CsMg2Cd2P3 in #47 was studied in ML-r2SCAN + spin-orbit coupling, where its r2SCAN E_g w/ SOC equals 1.32 eV. Within ML-r2SCAN + spin-orbit coupling, Sc6SnTe10 in #5 is found to have a r2SCAN E_g w/ SOC of 0.40 eV. Cd2SiTe4 in Pnma was studied in ML-r2SCAN + spin-orbit coupling, where its r2SCAN E_g w/ SOC equals 1.10 eV. Rb2TlAlO4 in #82 was studied in ML-r2SCAN + spin-orbit coupling, where its r2SCAN E_g w/ SOC equals 2.20 eV. Bi5Nb3O16 in P2 was studied in ML-r2SCAN + spin-orbit coupling, where its r2SCAN E_g w/ SOC equals 1.85 eV. Within ML-r2SCAN + spin-orbit coupling, Zn2Ta2O7 in P-1 is found to have a r2SCAN E_g w/ SOC of 3.90 eV. Within ML-r2SCAN + spin-orbit coupling, Sr20Li4Zr3S28 in #2 is found to have a r2SCAN E_g w/ SOC of 2.32 eV. Ge8H16HgN6S2 in #15 was studied in ML-r2SCAN + spin-orbit coupling, where its r2SCAN E_g w/ SOC equals 2.65 eV. La3SbO7 in #63 was studied in ML-r2SCAN + spin-orbit coupling, where its r2SCAN E_g w/ SOC equals 3.70 eV. Within ML-r2SCAN + spin-orbit coupling, Bi3AlO6 in #36 is found to have a r2SCAN E_g w/ SOC of 2.55 eV. Within ML-r2SCAN + spin-orbit coupling, YPO3 in #62 is found to have a r2SCAN E_g w/ SOC of 3.39 eV. LiZn2ScS4 in #164 was studied in ML-r2SCAN + spin-orbit coupling, where its r2SCAN E_g w/ SOC equals 1.91 eV. C15H18Te4 in P-1 was studied in ML-r2SCAN + spin-orbit coupling, where its r2SCAN E_g w/ SOC equals 1.42 eV. Na2Ca4Pb4O13 in #2 was studied in ML-r2SCAN + spin-orbit coupling, where its r2SCAN E_g w/ SOC equals 1.51 eV. C13H10BrSO2 in #2 was studied in ML-r2SCAN + spin-orbit coupling, where its r2SCAN E_g w/ SOC equals 2.40 eV. Na4GeTe4 in #9 was studied in ML-r2SCAN + spin-orbit coupling, where its r2SCAN E_g w/ SOC equals 0.96 eV. Sr2MgUO6 in #225 was studied in ML-r2SCAN + spin-orbit coupling, where its r2SCAN E_g w/ SOC equals 1.95 eV. Cs8Cd3Te2As3H5 in #11 was studied in ML-r2SCAN + spin-orbit coupling, where its r2SCAN E_g w/ SOC equals 1.69 eV. Within ML-r2SCAN + spin-orbit coupling, CsRbAgTeBr in #36 is found to have a r2SCAN E_g w/ SOC of 1.55 eV. Within ML-r2SCAN + spin-orbit coupling, Cs3VO2(SeO4)2 in #13 is found to have a r2SCAN E_g w/ SOC of 3.49 eV. Within ML-r2SCAN + spin-orbit coupling, SrSc2Si3O10 in #11 is found to have a r2SCAN E_g w/ SOC of 5.48 eV. Within ML-r2SCAN + spin-orbit coupling, Fe2Si5H20C15N4Cl10 in P6mm is found to have a r2SCAN E_g w/ SOC of 1.32 eV. Li14CuSi7As2O27 in #36 was studied in ML-r2SCAN + spin-orbit coupling, where its r2SCAN E_g w/ SOC equals 1.90 eV. Within ML-r2SCAN + spin-orbit coupling, CsAu(SO4)2 in #14 is found to have a r2SCAN E_g w/ SOC of 2.17 eV.